Machine-learned estimates follow: all values approximate what the named method would give, and none is a calculation or measurement. Some random noise has been added.

The surrogate HSE06 hybrid DFT data give the association energy (> 0 is attractive) for neutral pair from neutral constituents for N on Sb's site next to interstitial Cl in zinc-blende GaSb (F-43m) as 1.40 eV.
Density functional theory with surrogate r2SCAN meta-GGA puts the energy of segregation (dopant at the optimal interface site minus dopant in the semiconductor) for the yttrium monotelluride/silicon(111) interface with Zn occupying one Si site (remark: an idealized interface) at -1.4 eV.
The segregation energy (energy change on moving the dopant from inside the semiconductor to its most stable interface site) for an interface between niobium nitride and germanium(001) containing a single B atom replacing Ge (remark: an idealized interface), according to surrogate r2SCAN meta-GGA, is about 0.3 eV.
Turning to a substitutional Bi atom placed at the nickel diarsenide-on-germanium(001) interface (remark: an idealized interface), the surrogate r2SCAN meta-GGA segregation energy (best interface site versus semiconductor bulk, negative values favour pile-up) amounts to about -1.7 eV.
Estimated segregation energy per atom (most stable interface position minus a position inside the semiconductor) for Te occupying one Si site at the boundary between silicon(001) and a film of a-Nb$_{2}$O$_{5}$ (remark: an idealized interface; a learned potential made the glass) (surrogate r2SCAN meta-GGA): -0.9 eV.
Result for an interstitial Cl atom located at the silicon(001)/Rh$_{2}$Ge boundary (remark: an idealized interface), surrogate r2SCAN meta-GGA level, energy of segregation (dopant at the optimal interface site minus dopant in the semiconductor): -3.38 eV.
For N at an interstitial site trapped by a cluster of two S substituted next to a vacancy in diamond-cubic Ge (Fd-3m) (remark: all defects neutral), the binding energy of the added interstitial expected from surrogate HSE06 hybrid DFT is 2.12 eV.
According to surrogate HSE06 hybrid DFT, the binding energy (positive if they attract) (between neutral defects) for Ca_Si–S_i in elemental silicon equals 2.6 eV.
